Estimates for ideal, clean interfaces

Formula; Method; Remark; Result
tetragonal YSi2(101)/cubic Ir(100) junction; surrogate r2SCAN+rVV10; -; work of separation per unit area 4.9 J m-2
orthorhombic Rb2PtS2(013)/tetragonal Na2HgO2(001) junction; surrogate r2SCAN+rVV10; -; work of separation per unit area 0.4 J m-2
hexagonal WN(10-10)/hexagonal NiAs(10-11) junction; surrogate r2SCAN+rVV10; -; work of separation per unit area 1.7 J m-2
B2 TmTl(110)/trigonal Ag2BaS2(0001) junction; surrogate r2SCAN+rVV10; this method failed a lab check: work of separation; work of separation per unit area 1.5 J m-2
cubic TiN(100)/orthorhombic LaScO3(001) junction; surrogate r2SCAN+rVV10; this method failed a lab check: work of separation; work of separation per unit area 1.2 J m-2
Pm-3m TiIr3(110) on I4/mcm Fe2B(211); surrogate r2SCAN+rVV10; -; work of separation per unit area 4.8 J m-2
trigonal HfTe2(0001)/trigonal Zr5Te6(10-10) junction; surrogate r2SCAN+rVV10; -; work of separation per unit area 0.3 J m-2
cubic La(111)/tetragonal BiOF(001) junction; surrogate r2SCAN+rVV10; this method failed a lab check: work of separation; work of separation per unit area 2.2 J m-2
orthorhombic NiGe(001)/β-Co(100) junction; surrogate r2SCAN+rVV10; -; work of separation per unit area 3.5 J m-2
hexagonal MoP(10-11)/cubic PbSe(100) junction; surrogate r2SCAN+rVV10; this method failed a lab check: work of separation; work of separation per unit area 1.7 J m-2
hexagonal BaAg5(11-21)/orthorhombic Fe3Al2Si4(010) junction; surrogate r2SCAN+rVV10; -; work of separation per unit area 2.1 J m-2
spinel ZnRh2O4(111)/orthorhombic CaSO4(100) junction; surrogate r2SCAN+rVV10; -; work of separation per unit area 0.8 J m-2
tetragonal NbPd3(101)/orthorhombic SnWO4(010) junction; surrogate r2SCAN+rVV10; this method failed a lab check: work of separation; work of separation per unit area 2.8 J m-2
Rh(001) on W2C(111) (ζ-Fe2N structure); surrogate r2SCAN+rVV10; this method has passed no lab check, and failed one on pairs that react; interface separation energy 4.9 J m-2
trigonal Co2AlSi2(0001)/tetragonal Bi2O2Se(101) junction; surrogate r2SCAN+rVV10; this method failed a lab check: work of separation; work of separation per unit area 1.1 J m-2
cubic LaNi2(111)/rhombohedral Ba3As2O8(0001) junction; surrogate r2SCAN+rVV10; this method failed a lab check: work of separation; work of separation per unit area 0.9 J m-2
P6/mmm YSi2(10-10) on P42/mnm SnO2(110); surrogate r2SCAN+rVV10; this method failed a lab check: work of separation; work of separation per unit area 1.4 J m-2
orthorhombic InGaN2(100) [wurtzite (11-20)]/cubic RuSi(110) junction; surrogate r2SCAN+rVV10; -; work of separation per unit area 2.7 J m-2
antifluorite K2S(111)/cubic K2Se(111) junction; surrogate r2SCAN+rVV10; -; work of separation per unit area 0.5 J m-2
Cmcm BaCu4S3(010) on Pnma Ca2Ge(001); surrogate r2SCAN+rVV10; -; work of separation per unit area 1 J m-2
1T-PtTe2(0001)/orthorhombic YF3(101) junction; surrogate r2SCAN+rVV10; this method failed a lab check: work of separation; work of separation per unit area 0.3 J m-2
rhombohedral Ni3Se2(10-11)/tetragonal V3B2(100) junction; surrogate r2SCAN+rVV10; -; work of separation per unit area 3.5 J m-2
hexagonal YSi2(11-20)/AlB2-type YbSi2(11-20) junction; surrogate r2SCAN+rVV10; -; work of separation per unit area 1.4 J m-2
Pnma Ni2Si(100) on C2/m TaSb2(10-1); surrogate r2SCAN+rVV10; -; work of separation per unit area 2.2 J m-2